Estimates for ideal, clean interfaces

1. tetragonal Pd4S(100) on a cubic V3Ge(111) substrate: surrogate r²SCAN+rVV10 work of separation 4.52 J/m²
2. tetragonal FePt(100) on a Heusler Co2MnGe(100) substrate: surrogate r²SCAN+rVV10 work of separation 5.18 J/m²
3. hexagonal SrAs(10-10) on a cubic CaS(100) substrate: surrogate r²SCAN+rVV10 work of separation 0.75 J/m²
4. cubic YB6(110) on a cubic InP(110) substrate: surrogate r²SCAN+rVV10 (remark: this method failed a lab check: work of separation) work of separation 1.63 J/m²
5. tetragonal Nb5Se4(110) on a wurtz-stannite AgCd2GaS4(100) substrate: surrogate r²SCAN+rVV10 (remark: this method failed a lab check: work of separation) work of separation 0.85 J/m²
6. orthorhombic Pd3S(001) on a tetragonal BaAl2Te4(100) substrate: surrogate r²SCAN+rVV10 (remark: this method failed a lab check: work of separation) work of separation 1.16 J/m²
7. cubic Rb2O(111) on a rhombohedral Bi2Se3(0001) substrate: surrogate r²SCAN+rVV10 work of separation 0.4 J/m²
8. I41md NbP(001) on Fd-3m LaNi2(100): surrogate r²SCAN+rVV10 work of separation 3.35 J/m²
9. half-Heusler LiAlSi(110) on a cubic ZnSe(100) substrate: surrogate r²SCAN+rVV10 work of separation 0.92 J/m²
10. CsCl-type TbZn(111) on a tetragonal Nb3B2(110) substrate: surrogate r²SCAN+rVV10 work of separation 3.73 J/m²
11. antifluorite Ir2P(111) on a wurtz-stannite Cu2HgSiSe4(010) substrate: surrogate r²SCAN+rVV10 (remark: this method failed a lab check: work of separation) work of separation 1.58 J/m²
12. L12 NbIr3(100) on a tetragonal MoO2(100) substrate: surrogate r²SCAN+rVV10 work of separation 2.97 J/m²
13. Ta-terminated TaB2(0001) covered by Al3Sc(111): surrogate r²SCAN+rVV10 (remark: this method has passed no lab check, and failed one on pairs that react) work of separation 3.98 J/m²
14. LaAlO3(10−10) covered by Al(001): surrogate r²SCAN+rVV10 (remark: this method failed a lab check: a work of adhesion's change between two substrates) work of separation 1.01 J/m²
15. monoclinic Ga2O3(100) on a monoclinic Pb2O3(10-1) substrate: surrogate r²SCAN+rVV10 work of separation 0.71 J/m²
16. Nb2O5(110) covered by Y(0001): surrogate r²SCAN+rVV10 (remark: this method failed a lab check: a work of adhesion's change between two substrates) work of separation 3.59 J/m²
17. rhombohedral Bi3Se4(0001) on a hexagonal MoTe2(0001) substrate: surrogate r²SCAN+rVV10 (remark: this method failed a lab check: work of separation) work of separation 0.24 J/m²
18. hexagonal NiAs(10-11) on a half-Heusler ZrCoBi(100) substrate: surrogate r²SCAN+rVV10 (remark: this method failed a lab check: work of separation) work of separation 2.41 J/m²
19. tetragonal Ti5Si4(001) on a tetragonal TaTe4(100) substrate: surrogate r²SCAN+rVV10 work of separation 1.86 J/m²
20. tetragonal CdZnTe2(100) [zincblende (110)] on a monoclinic SrNb2O6(010) substrate: surrogate r²SCAN+rVV10 work of separation 0.41 J/m²
21. TiAl-terminated Ti3AlN(001) covered by Ag(111): surrogate r²SCAN+rVV10 (remark: this method has passed no lab check, and failed one on pairs that react) work of separation 2.36 J/m²
22. trigonal ZrTe2(0001) on an orthorhombic SrSi6N8(010) substrate: surrogate r²SCAN+rVV10 (remark: this method failed a lab check: work of separation) work of separation 0.26 J/m²
23. CsCl-type SmRh(110) on a cubic LaPt2(111) substrate: surrogate r²SCAN+rVV10 work of separation 2.62 J/m²
24. orthorhombic YGe3(021) on an orthorhombic ZrGeTe4(010) substrate: surrogate r²SCAN+rVV10 (remark: this method failed a lab check: work of separation) work of separation 0.61 J/m²